In2Sb2Te5 (space group P-3m1) / ML-DFT-r2SCAN / Drude plasma energy ħΩ_p 2.59 eV
Ta2Fe2Ag2TeSe12 (space group R-3) / ML-r2SCAN+rVV10 / Drude plasma energy ħΩ_p 0.84 eV
Mg2HfRh4Se (space group P4/mmm) / ML-DFT-r2SCAN / Drude plasma energy ħΩ_p 3.55 eV
LiLaSi15B15 (space group Imma) / ML-DFT-r2SCAN / Drude plasma energy ħΩ_p 2.08 eV